Estimates for ideal, clean interfaces

ML-estimated r²SCAN+rVV10 gives orthorhombic ScAlO3(100) on cubic Cs2SnCl6(110) a work of interfacial separation of 0.4 J m-2.

ML-estimated r²SCAN+rVV10 gives I4/mmm MoSi2(101) on I4/mmm Ca4Sb2O(001) (remark: this method failed a lab check: work of separation) a work of interfacial separation of 1.1 J m-2.

ML-estimated r²SCAN+rVV10 predicts that body-centered tetragonal In(101) on hexagonal Pt2Ge(11-21) has a work of interfacial separation of 2.2 J m-2.

ML-estimated r²SCAN+rVV10 gives WC-type MoP(10-10) on B2 HoRh(110) a work of interfacial separation of 3.4 J m-2.

ML-estimated r²SCAN+rVV10 predicts that P63/mmc La(0001) on Pnma Ni3B(001) has a work of interfacial separation of 3.6 J m-2.

ML-estimated r²SCAN+rVV10 gives monoclinic MoO2(100) on rhombohedral RbTbS2(10-14) (remark: this method failed a lab check: work of separation) a work of interfacial separation of 0.9 J m-2.

ML-estimated r²SCAN+rVV10 gives cubic HfN(100) on hexagonal ZrB2(10-11) a work of interfacial separation of 2.7 J m-2.

ML-estimated r²SCAN+rVV10 gives Cu3Au(111) on HfGeO4(001) (scheelite structure) (remark: this method failed a lab check: a work of adhesion's change between two substrates) a work of separation (WoS) of 0.8 J m-2.

ML-estimated r²SCAN+rVV10 predicts that Ba(110)/wolframite-structured MgWO4(010) (remark: this method failed a lab check: a work of adhesion's change between two substrates) has a work of separation (WoS) of 1.1 J m-2.

ML-estimated r²SCAN+rVV10 predicts that I41md TaAs(001) on P4/nmm SnO(001) (remark: this method failed a lab check: work of separation) has a work of interfacial separation of 1.9 J m-2.

ML-estimated r²SCAN+rVV10 gives rhombohedral RbTbSe2(10-11) on tetragonal K2PdCl4(111) a work of interfacial separation of 0.6 J m-2.

ML-estimated r²SCAN+rVV10 predicts that cubic ScSb(100) on hexagonal NbN(10-12) has a work of interfacial separation of 3.1 J m-2.